# Approximate values from a learned model for known or invented materials (not first-principles results)

- TeIn2TaO8 [Cmmm]: ML-r2SCAN meta-GGA (remark: without LO-TO splitting) top zone-centre optical mode 772 cm⁻¹
- Y2Sc2Ge12O5 [Cmmm], temperature: 300: ML-r2SCAN meta-GGA isotope-pure κ_ph at room temperature, averaged over directions (BTE, r2SCAN) 6.6 W/m-K